Na3GaH6 (P21/c, monoclinic) | ML-DFT (r2SCAN) | vibrational free energy (100 K): 115.7 meV/atom
YVO4 (I41/a) | ML-DFT (r2SCAN) | vibrational free energy (100 K): 71.6 meV/atom
CaZr2O6 (P-31m, trigonal) | ML-DFT (r2SCAN) | vibrational free energy (100 K): 60.0 meV/atom
Ba4GaN (I-42m, tetragonal) | ML-DFT (r2SCAN) | vibrational free energy (100 K): 6.8 meV/atom
FeMgPo2 (R-3m, rhombohedral) | ML-r²SCAN+rVV10 | vibrational free energy (100 K): 11.0 meV/atom
K3MoO(SeH)Se3 (Pmn21, orthorhombic) | ML-r²SCAN+rVV10 | vibrational free energy (100 K): 42.5 meV/atom
BaAc2O4 (Cmcm, orthorhombic) | ML-DFT (r2SCAN) | vibrational free energy (100 K): 34.0 meV/atom
Ba10(VO4)6S (P-3) | ML-DFT (r2SCAN) | vibrational free energy (100 K): 55.4 meV/atom
SrPbSe2 (Pmc21, orthorhombic) | ML-DFT (r2SCAN) | vibrational free energy (100 K): 9.2 meV/atom
Co2AlSi2 (P-3m1, trigonal) | ML-DFT (r2SCAN) | vibrational free energy (100 K): 52.1 meV/atom
ordered Ga0.5Al0.5LaO3 (R-3, rhombohedral) | ML-DFT (r2SCAN) | vibrational free energy (100 K): 62.4 meV/atom
MgSiSbP (Cc, monoclinic) | ML-DFT (r2SCAN) | vibrational free energy (100 K): 40.4 meV/atom
Hf6MgTiBe3N5 (Amm2, orthorhombic) | ML-DFT (r2SCAN) | vibrational free energy (100 K): 62.9 meV/atom
LiCr(PO4)(OH) (P-1, triclinic) | ML-r²SCAN+U | vibrational free energy (100 K): 115.5 meV/atom
KBO2 (R-3c, rhombohedral) | ML-DFT (r2SCAN) | vibrational free energy (100 K): 91.8 meV/atom